Machine-learning estimates, not calculations

| Crystal | Space group | System | Functional | Remark | Result |
|---|---|---|---|---|---|
| α-quartz SiO2 | P3221 | Li on Si's site next to S on O's site | ML-HSE06 | - | binding energy (positive if they attract) (Li_Si(+1) + S_O(+1) → Li_Si–S_O(+2)) 7.17 eV |
| tetragonal HfSiO4 | I41/amd | v(O)-mediated P(O) diffusion, zircon-type, q=-1 | ML-estimated r²SCAN | - | migration barrier 3.93 eV |
| wurtzite AlN | P63mc | pair made of a rhenium dopant on an aluminum site and a nitrogen vacancy defect (Re(Al)–v(N)) | ML-predicted HSE06 | shallow levels aren't counted | transition level above valence band (-1/-2) 4.9 eV |
| cubic ZnS | - | pair made of a silver dopant on a zinc site and a sodium dopant on a zinc site (Ag(Zn)–Na(Zn)) | ML-HSE06 | shallow levels aren't counted | transition level above valence band (0/-1) 0.37 eV |
| hexagonal SiC | P63mc | Mo(i) migration, 4H, q=+4 | surrogate r²SCAN | - | migration barrier 2.76 eV |
| monoclinic ZrHfO4 | Pc | pair made of an iron dopant on a hafnium site and an interstitial beryllium atom (Fe(Hf)–Be(i)), alloy with ordered site occupancy | ML-estimated HSE06 | shallow levels aren't counted | transition level above valence band (+3/+2) 0.39 eV |
| zinc blende GaAs | - | pair made of an indium dopant on a gallium site and an interstitial oxygen atom (In(Ga)–O(i)) | ML-HSE06 | - | binding energy (positive if they attract) (In_Ga(0) + O_i(0) → In_Ga–O_i(0)) -0.05 eV |
| cubic Cu2O | Pn-3m | Zn(i) migration, cuprite, q=+2 | estimated r²SCAN | - | migration barrier 0.33 eV |
| monoclinic ZrO2 | P21/c | pair made of an iron dopant on a zirconium site and a phosphorus dopant on a zirconium site (Fe(Zr)–P(Zr)) | estimated HSE06 | - | binding energy (positive if they attract) (between neutral defects) 3.54 eV |
| cubic CaF2 | Fm-3m | pair made of an oxygen dopant on a fluorine site and a titanium dopant on a calcium site (O(F)–Ti(Ca)) | estimated HSE06 | - | binding energy (positive if they attract) (between neutral defects) 3.52 eV |
| Al | Fm-3m | Fe migration by the vacancy mechanism, fcc, on Al's site, paired with a vacancy of Al | ML-estimated r²SCAN | - | migration barrier 0.96 eV |
| monoclinic ZnGaInO4 | P2/m | pair made of a germanium dopant on a gallium site and a tin dopant on a gallium site (Ge(Ga)–Sn(Ga)), alloy with ordered site occupancy | ML-estimated HSE06 | - | binding energy (positive if they attract) (Fermi level at the conduction band's bottom) -0.38 eV |
| zinc blende ZnSe | F-43m | pair made of a fluorine dopant on a selenium site and a silicon dopant on a zinc site (F(Se)–Si(Zn)) | ML-HSE06 | - | binding energy (positive if they attract) (Fermi level at the conduction band's bottom) 1.32 eV |
| zinc blende BN | - | pair made of a carbon dopant on a nitrogen site and an yttrium dopant on a boron site (C(N)–Y(B)) | ML-HSE06 | - | binding energy (positive if they attract) (Fermi level at the conduction band's bottom) -0.46 eV |
| cubic AlAs | - | pair made of a phosphorus dopant on an aluminum site and an antimony dopant on an aluminum site (P(Al)–Sb(Al)) | surrogate HSE06 | - | binding energy (positive if they attract) (P_Al(+1) + Sb_Al(+1) → P_Al–Sb_Al(+2)) 0.37 eV |
| monoclinic Ga2O3 | C2/m | W(i) migration, β-phase, q=+3 | estimated HSE06 | - | migration barrier 1.57 eV |
| θ-Al2O3 | C2/m | pair made of a calcium dopant on an aluminum site and a silicon dopant on an aluminum site (Ca(Al)–Si(Al)) | ML-estimated HSE06 | shallow levels aren't counted | transition level above valence band (+1/0) 0.48 eV |
| wurtzite GaN | P63mc | Ca on Ga's site next to Re on Ga's site | estimated HSE06 | - | binding energy (positive if they attract) (Ca_Ga(-1) + Re_Ga(+3) → Ca_Ga–Re_Ga(+2)) 1.55 eV |
| ZnO | P63mc | C migration by the interstitial mechanism, wurtzite, charge 0 | surrogate r²SCAN | - | migration barrier 1.42 eV |
| monoclinic HfO2 | P21/c | Cu on Hf's site next to F on O's site | ML-estimated HSE06 | shallow levels aren't counted | transition level above valence band (+1/0) 0.66 eV |
| anatase TiO2 | - | pair made of a gallium dopant on a titanium site and a lithium dopant on a titanium site (Ga(Ti)–Li(Ti)) | estimated HSE06 | shallow levels aren't counted | transition level above valence band (+1/0) 0.79 eV |
| ceria (CeO2) | - | pair made of a silicon dopant on a cerium site and an interstitial iron atom (Si(Ce)–Fe(i)) | surrogate HSE06 | - | binding energy (positive if they attract) (Si_Ce(0) + Fe_i(+3) → Si_Ce–Fe_i(+3)) 1.15 eV |
| 2H-MoS2 | P63/mmc | interstitial C next to interstitial F | estimated HSE06 | - | binding energy (positive if they attract) (between neutral defects) 1.91 eV |
| rhombohedral AlLaO3 | R-3c | pair made of a titanium dopant on an aluminum site and interstitial oxygen (Ti(Al)–O(i)) | ML-predicted HSE06 | shallow levels aren't counted | transition level below conduction band (-1/-2) 0.78 eV |
| tungstenite (WS2) | P63/mmc | pair made of a sodium dopant on a tungsten site and a selenium dopant on a sulfur site (Na(W)–Se(S)) | surrogate HSE06 | shallow levels aren't counted | transition level above valence band (-2/-3) 1.07 eV |
| bixbyite In2O3 | - | pair made of a sulfur dopant on an oxygen site and an indium vacancy defect (S(O)–v(In)) | ML-predicted HSE06 | shallow levels aren't counted | transition level above valence band (+1/-1) 2.4 eV |
| zinc blende ZnTe | - | pair made of a sodium dopant on a zinc site and a tellurium vacancy defect (Na(Zn)–v(Te)) | ML-HSE06 | - | binding energy (positive if they attract) (Na_Zn(-1) + v_Te(+2) → Na_Zn–v_Te(+1)) 1.11 eV |
| MgO | Fm-3m | Ar migration by the interstitial mechanism, rock-salt, charge -2 | ML-estimated HSE06 | - | migration barrier 1.55 eV |
| 2H-WSe2 | P63/mmc | pair made of a magnesium dopant on a tungsten site and a niobium dopant on a tungsten site (Mg(W)–Nb(W)) | ML-predicted HSE06 | - | binding energy (positive if they attract) (Fermi level at mid-gap) -0.26 eV |
| bixbyite Sc2O3 | - | pair made of a manganese dopant on a scandium site and an yttrium dopant on a scandium site (Mn(Sc)–Y(Sc)) | ML-estimated HSE06 | shallow levels aren't counted | transition level above valence band (+1/0) 1.79 eV |
| beta-Si3N4 | P63/m | vacancy of Si next to interstitial Mn | ML-HSE06 | - | binding energy (positive if they attract) (v_Si(-3) + Mn_i(+1) → v_Si–Mn_i(-2)) 5.26 eV |
| TaC | Fm-3m | Si migration by the vacancy mechanism, rock-salt, on C's site, paired with a vacancy of C | ML-estimated r²SCAN | - | migration barrier 3.95 eV |